Compound & Space group & Theory & Remark & Highest-frequency Γ mode without LO–TO splitting [1/cm] \\
\hline
RbNaNbCl$_{3}$F$_{3}$ & No. 225 & ML-r2SCAN+rVV10 & without LO-TO splitting & 549 \\
Bi2Te6O21 & P-1 & ML-DFT (r2SCAN) & without LO-TO splitting & 855 \\
Ca$_{2}$SnS$_{4}$ & No. 227 & ML-DFT (r2SCAN) & without LO-TO splitting & 345 \\
AgDySe2 & R-3m & ML-DFT (r2SCAN) & without LO-TO splitting & 179 \\
Cs$_{2}$FeP$_{2}$H$_{10}$ & No. 121 & ML-DFT (r2SCAN) & without LO-TO splitting & 2456 \\
Ra2LuAmO6 & Fm-3m & ML-r2SCANh & without LO-TO splitting & 688 \\
Cu$_{6}$Zn$_{3}$As$_{4}$O$_{12}$ & No. 146 & ML-DFT (r2SCAN) & without LO-TO splitting & 789 \\
Nb6Sb2N & R-3m & ML-DFT (r2SCAN) & without LO-TO splitting & 511 \\
Hf3ZrTi3GeO16 & C2/c & ML-DFT (r2SCAN) & without LO-TO splitting & 813 \\
ScAlTiO$_{5}$ & No. 129 & ML-DFT (r2SCAN) & without LO-TO splitting & 931 \\
Li$_{2}$CuSb & No. 216 & ML-DFT (r2SCAN) & without LO-TO splitting & 354 \\
NaScS$_{2}$ & No. 33 & ML-r2SCANh & without LO-TO splitting & 379 \\